Surrogate-model predictions for real and hypothetical materials:

According to ML-r2SCAN+rVV10 with HSE06 band edges, AcBr3(10-10) covered by TaB2(0001) (remark: this method failed a lab check) has an electron barrier of 1.59 eV.
At the ML-DFT (r2SCAN) level, GaSb(110) with a MgAg overlayer shows an interface energy of 0.42 J/m².
According to ML-r2SCAN+rVV10, a-Si34N31C35 (2.756 g/cc) (remark: a learned potential made the glass) has a Young's modulus of 244 GPa.
According to ML-DFT (r2SCAN), TiRh4Sn2In in P4/mmm has a formation energy of -0.57 eV per atom.
According to an ML model of a dielectric-dependent hybrid + SOC, the β-Al0.25In0.25Ga1.5O3/β-Al1.25Ga0.75O3 interface, coherently strained to (−201)-oriented β-Al1.5Ga0.5O3 (remark: this method failed a lab check) has an electron barrier from the first layer into the second of 1.11 eV.
According to ML-r2SCAN+rVV10, K2LiVSe4 in Fddd has a formation energy of -1.21 eV per atom.
According to ML-DFT (r2SCAN), Sc3AsO6 in R-3 has a mean electron effective mass of 3.0 electron masses.
At the ML-r2SCAN+rVV10 with HSE06 band edges level, interstitial H in SnS in Pnma (in the growth that favours it most) (remark: further charges may be stable) shows a formation energy with Fermi level in mid gap of 1.50 eV.